Q: What does ML-r²SCAN give for the (1 1 1) surface of BeAl4Te7 [C2, no. 5]?
A: The γ_surf is 0.40 J/m^2.

Q: What does ML-r²SCAN give for the (103) surface of Li2SrSiTe4 [I-42m]?
A: The γ_surf is 0.35 J/m^2.